Approximate values from a learned model:

According to ML-r2SCAN+U, MgMnO2 (P21/m) has a hole eff. mass of 3.3 m₀.

According to ML-r²SCAN, CuNi<sub>3</sub>B<sub>2</sub> (No. 180) has an electrical resistivity at 300 K of 20.5 μΩ·cm.

At the ML-r2SCAN+rVV10 level, a SbAs<sub>2</sub>S<sub>4</sub>(1-11) slab (No. 2) shows a surface formation energy of 0.24 J m⁻².

According to ML-r2SCAN+rVV10 with HSE06 band edges, Bi(0001) on Sr-ended SrHfO3(010) (orthorhombic perovskite structure) has an E<sub>c</sub> − E<sub>F</sub> at the interface of 3.57 eV.

According to ML-r2SCAN+rVV10 with HSE06 band edges, O substituting for S (OS) in platinum disulfide (No. 164) (under the most favorable growth conditions for the defect) (remark: further charges may be stable) has an energy of defect formation with the Fermi level at the gap centre of 1.09 eV.

At the ML-r²SCAN level, crystalline Ag<sub>3</sub>Ru/a-ZrO<sub>2</sub>, interfacial oxygen 4.5 nm⁻² (remark: a learned potential made the glass) shows a work of separation W<sub>sep</sub> without relaxation of 2.43 J m⁻².

At the ML-r²SCAN level, Y<sub>2</sub>Cu<sub>3</sub>AuGa<sub>4</sub> (No. 115) shows a direction-averaged coefficient of linear thermal expansion (CLTE) at 300 K of 14.3 ppm/K.

According to ML-r²SCAN, amorphous (TiO<sub>2</sub>)<sub>0.728</sub>(ZrO<sub>2</sub>)<sub>0.185</sub>(Ta<sub>2</sub>O<sub>5</sub>)<sub>0.087</sub> (remark: a learned potential made the glass) has an ε(0) of 27.6.